Neural-network predictions for known or invented materials

ML-HSE06 with spin–orbit coupling predicts that the AlAs/InGaP (75% In) heterojunction (substrate: InP(001)) (remark: this method failed a lab check) has a conduction-band offset (In0.75Ga0.25P minus AlAs) of -0.27 eV. ML-HSE06 with spin–orbit coupling predicts that the InAlP (75% In)/InGaAs (12.5% In) heterojunction (substrate: GaAs(001)) (remark: this method failed a lab check) has a conduction-band offset (In0.125Ga0.875As minus In0.75Al0.25P) of -0.36 eV. ML-HSE06 with spin–orbit coupling gives the AlAsP (50% P)/In0.0625Al0.8125Ga0.125As0.4375P0.5625 heterojunction (substrate: GaAs(001)) (remark: this method failed a lab check) a conduction-band offset (In0.0625Al0.8125Ga0.125As0.4375P0.5625 minus AlAs0.5P0.5) of 0.09 eV. ML-HSE06 with spin–orbit coupling gives the In0.1875Ga0.8125As0.6875Sb0.3125/InAlAs (6.25% In) heterojunction (substrate: AlP(001)) (remark: this method failed a lab check) a conduction-band offset (In0.0625Al0.9375As minus In0.1875Ga0.8125As0.6875Sb0.3125) of -0.10 eV. ML-HSE06 with spin–orbit coupling predicts that the GaAs/InAlAs (50% In) heterojunction (substrate: GaAs(001)) (remark: this method failed a lab check) has a conduction-band offset (In0.5Al0.5As minus GaAs) of 0.11 eV. ML-HSE06 with spin–orbit coupling predicts that In0.5625Al0.4375As/MgSe on InP(001) (remark: this method failed a lab check) has a conduction-band offset (MgSe minus In0.5625Al0.4375As) of 0.52 eV. ML-HSE06 with spin–orbit coupling gives the AlAs0.1875P0.0625Sb0.75/InGaAs (75% In) heterojunction (substrate: InP(001)) (remark: this method failed a lab check) a conduction-band offset (In0.75Ga0.25As minus AlAs0.1875P0.0625Sb0.75) of -1.00 eV. ML-HSE06 with spin–orbit coupling predicts that the SiGe (90.625% Ge)/GaAs heterojunction (substrate: InP(001)) (remark: this method failed a lab check) has a conduction-band offset (GaAs minus Si0.09375Ge0.90625) of 0.07 eV. ML-HSE06 with spin–orbit coupling predicts that the AlAsP (6.25% P)/GaAsSb (37.5% Sb) heterojunction (substrate: InP(001)) (remark: this method failed a lab check) has a conduction-band offset (GaAs0.625Sb0.375 minus AlAs0.9375P0.0625) of -0.18 eV. ML-HSE06 with spin–orbit coupling gives Si0.0625Ge0.9375/Si0.53125Ge0.46875 on Ge(110) (remark: this method failed a lab check) a conduction-band offset (Si0.53125Ge0.46875 minus Si0.0625Ge0.9375) of -0.15 eV. ML-HSE06 with spin–orbit coupling gives the Hg0.1875Zn0.625Cd0.1875S0.4375Se0.5625/AlAsP (50% P) heterojunction (substrate: GaAs(001)) (remark: this method failed a lab check) a conduction-band offset (AlAs0.5P0.5 minus Hg0.1875Zn0.625Cd0.1875S0.4375Se0.5625) of 0.45 eV. ML-HSE06 with spin–orbit coupling gives the In0.9375Ga0.0625As0.8125Sb0.1875/AlAsP (56.25% P) heterojunction (substrate: GaSb(001)) (remark: this method failed a lab check) a conduction-band offset (AlAs0.4375P0.5625 minus In0.9375Ga0.0625As0.8125Sb0.1875) of 0.54 eV. ML-HSE06 with spin–orbit coupling gives the Al0.75Ga0.25As0.25Sb0.75/InAlAs (50% In) heterojunction (substrate: InP(001)) (remark: this method failed a lab check) a conduction-band offset (In0.5Al0.5As minus Al0.75Ga0.25As0.25Sb0.75) of -0.47 eV. ML-HSE06 with spin–orbit coupling predicts that the AlAsSb (56.25% Sb)/In0.5625Ga0.4375As0.875P0.125 heterojunction (substrate: InP(110)) (remark: this method failed a lab check) has a conduction-band offset (In0.5625Ga0.4375As0.875P0.125 minus AlAs0.4375Sb0.5625) of -0.78 eV. ML-HSE06 with spin–orbit coupling predicts that the AlAs/InAsP (25% P) heterojunction (substrate: Cd0.875Mg0.125S(001)) (remark: this method failed a lab check) has a conduction-band offset (InAs0.75P0.25 minus AlAs) of -0.68 eV. ML-HSE06 with spin–orbit coupling gives the In0.0625Ga0.9375As0.8125Sb0.1875/In0.375Al0.625As0.125P0.875 heterojunction (substrate: Al0.5625Ga0.4375P(001)) (remark: this method failed a lab check) a conduction-band offset (In0.375Al0.625As0.125P0.875 minus In0.0625Ga0.9375As0.8125Sb0.1875) of -0.19 eV. ML-HSE06 with spin–orbit coupling gives the InAsP (50% P)/In0.625Al0.1875Ga0.1875As heterojunction (substrate: In0.175Ga0.825As(001)) (remark: this method failed a lab check) a conduction-band offset (In0.625Al0.1875Ga0.1875As minus InAs0.5P0.5) of 0.10 eV. ML-HSE06 with spin–orbit coupling predicts that the GaSb/In0.4375Al0.1875Ga0.375As0.875P0.125 heterojunction (substrate: InP(001)) (remark: this method failed a lab check) has a conduction-band offset (In0.4375Al0.1875Ga0.375As0.875P0.125 minus GaSb) of -0.61 eV. ML-HSE06 with spin–orbit coupling gives the CdS/InPSb (31.25% Sb) heterojunction (substrate: InP(001)) (remark: this method failed a lab check) a conduction-band offset (InP0.6875Sb0.3125 minus CdS) of 0.14 eV. ML-HSE06 with spin–orbit coupling gives GaAs0.375P0.625/Zn0.875Mg0.125Se on GaAs(001) (remark: this method failed a lab check) a conduction-band offset (Zn0.875Mg0.125Se minus GaAs0.375P0.625) of -0.13 eV. ML-HSE06 with spin–orbit coupling predicts that the ZnTe/InAsP (93.75% P) heterojunction (substrate: In0.75Al0.25As(001)) (remark: this method failed a lab check) has a conduction-band offset (InAs0.0625P0.9375 minus ZnTe) of -1.16 eV. ML-HSE06 with spin–orbit coupling gives the AlAsSb (31.25% Sb)/InAlAs (81.25% In) heterojunction (substrate: InAs0.9375Sb0.0625(001)) (remark: this method failed a lab check) a conduction-band offset (In0.8125Al0.1875As minus AlAs0.6875Sb0.3125) of -0.69 eV. ML-HSE06 with spin–orbit coupling gives the In0.5Al0.1875Ga0.3125As/AlAs heterojunction (substrate: InP(001)) (remark: this method failed a lab check) a conduction-band offset (AlAs minus In0.5Al0.1875Ga0.3125As) of 0.43 eV. ML-HSE06 with spin–orbit coupling predicts that the ZnCdSe (56.25% Zn)/Zn0.4375Cd0.5Mg0.0625Se heterojunction (substrate: GaSb(001)) (remark: this method failed a lab check) has a conduction-band offset (Zn0.4375Cd0.5Mg0.0625Se minus Zn0.5625Cd0.4375Se) of 0.01 eV.